Ca3MgW2O8 [Fddd] | ML-HSE06 | predicted Eg: 1.5 eV
CaCo2NbSi2 [Imma] | ML-HSE06 | predicted Eg: 0.0 eV
Sr2Nb2O7 (strontium pyroniobate) [C2/m] | ML-HSE06 | predicted Eg: 5.9 eV
Hf2Th3Ag10P10 [P-3m1] | ML-G0W0 with spin-orbit coupling | predicted Eg: 0.4 eV
Mg8Zn2O19 [P21] | ML-HSE06 | predicted Eg: 5.1 eV
Ba2HfTi4O12 [P4/mmm] | ML-G0W0 with spin-orbit coupling | predicted Eg: 3.5 eV
Yb8NpF6 [P4/nmm] | ML-HSE06 | predicted Eg: 0.0 eV
YIn15S8Se16 [Cm] | ML-HSEsol | predicted Eg: 2.1 eV
LiMg7Zr2Se7N2Cl3 [P-3] | ML-HSE06 | predicted Eg: 2.0 eV
Ni4Pb3Os5O16 [P1] | ML-HSE06 | predicted Eg: 0.8 eV
Cs6AuH5 [C2/m] | ML-HSE06 | predicted Eg: 2.8 eV
SOF [P1] | ML-HSE06 | predicted Eg: 3.5 eV
Rb3ReO5 [P212121] | ML-HSE06 | predicted Eg: 4.4 eV
SrTa2O4 [Pbcm] | ML-HSE06 | predicted Eg: 1.9 eV
Sr8CrCo12MoO32 [C2/c] | ML-DD-RSH-CAM with spin-orbit coupling | predicted Eg: 3.4 eV
Rb3U3ZrS8 [R-3m] | ML-HSE06 | predicted Eg: 0.2 eV